Approximate values from a learned model for possibly hypothetical materials (not simulated directly)

Within ML-r²SCAN, orthorhombic Y$_2$PdPt (Pmn2$_1$) is found to have a minimum plasma frequency of 3.00 eV.
Within ML-r²SCAN, tetragonal LaMnZnGe$_2$ (I$\bar{4}$m2) is found to have a minimum plasma frequency of 3.18 eV.
monoclinic Ca$_3$AlInBi$_2$P (P2$_1$/m) was studied in ML-r2SCAN+rVV10, where its minimum plasma frequency equals 0.92 eV.
Within ML-r²SCAN, tetragonal Ta$_2$AuAl (P4/mmm) is found to have a minimum plasma frequency of 4.03 eV.
monoclinic CsHf$_3$Sc$_3$GaN$_7$ (C2/m) was studied in ML-r²SCAN, where its minimum plasma frequency equals 1.15 eV.
Within ML-r²SCAN, monoclinic K$_3$Ir$_2$Ge$_4$ (C2/m) is found to have a minimum plasma frequency of 0.89 eV.
monoclinic Mg$_2$Al$_9$Pt$_{12}$Rh (P2/m) was studied in ML-r²SCAN, where its minimum plasma frequency equals 3.74 eV.
Within ML-r²SCAN, orthorhombic La$_3$FeC$_3$ (Cmcm) is found to have a minimum plasma frequency of 1.18 eV.